Estimates only: a machine-learned model predicted what each named method would give, and no value below is a calculation or measurement. Some random noise has been added.

Note that the ML-predicted HSE06 binding energy of the added interstitial for an interstitial Hf atom added to the dopant-decorated vacancy Al4V in Si (remark: all defects neutral) is 1.42 eV.
[ML-predicted HSE06] The defect-defect binding energy for La on a host lattice site with a single Ca atom replacing Ge as its nearest neighbour in Ge (remark: all defects neutral) is 1.9 eV.
What does ML-predicted HSE06 give for the neutral complex binding energy of the Br_Si substitutional defect adjacent to one H atom in an interstitial position in silicon? 1.8 eV.
We report the ML-predicted HSE06 pair binding energy for the B-on-Si substitution with W occupying one Si site as its nearest neighbour in SiGe, ordered as zinc blende (the real alloy is random) (remark: all defects neutral) as about -0.2 eV.
Checked the ML-predicted HSE06 neutral-pair binding energy (positive when the pair is more stable than its separate neutral parts) for F on the Ge sublattice and Ba at a site normally held by Ge in adjacent positions in the SiGe (F-43m) lattice and got about 2.94 eV.
Checked the ML-predicted HSE06 neutral-pair binding energy (positive when the pair is more stable than its separate neutral parts) for silicon with one Li atom in an interstitial position sitting right next to Na at a site normally held by Si and got 1.6 eV.
For H at an interstitial site next to a single Li interstitial in Ge (Fd-3m) (remark: all defects neutral), the defect-defect binding energy expected from ML-predicted HSE06 is 0.8 eV.
With ML-predicted HSE06, the cumulative binding energy for a complex of one vacancy and one B and two Sn on adjoining lattice sites in Ge (Fd-3m) (remark: all defects neutral) is 1.50 eV.
Modelling the Ag_i defect attached to a vacant site bordered by two In in substitutional positions in Si with ML-predicted HSE06, one finds that the sequential binding energy (energy with which the preformed neutral cluster holds one further neutral interstitial) is about 3.0 eV.
The binding energy (neutral pair relative to its separate neutral parts, positive if bound) obtained with ML-predicted HSE06 for a single Zr atom replacing Ge and substitutional Sb on the Ge site in adjacent positions in the SiGe, ordered as zinc blende (the real alloy is random) lattice is 0.8 eV.
ML-predicted HSE06 predicts the total neutral-cluster binding energy for a monovacancy with one Bi and one N substituted in its first shell in Ge to be 3.7 eV.
In the ML-predicted HSE06 description of an extra Nb atom between lattice sites in the first coordination shell of a single F interstitial in germanium, the pair binding energy (energy of the isolated neutral defects minus that of the neutral pair) is 1.07 eV.
According to ML-predicted HSE06, the defect-pair binding energy (all species neutral, positive for attraction) for the nearest-neighbour configuration of the Sr_Ge substitutional defect and one C atom in an interstitial position in SiGe, ordered as zinc blende (the real alloy is random) equals about 1.3 eV.
For the Pt_i defect directly beside a single C atom replacing Si in SiGe, ordered as zinc blende (the real alloy is random), the neutral binding energy (referenced to the two isolated neutral defects, positive if pairing is favoured) at the ML-predicted HSE06 level of theory is 0.1 eV.
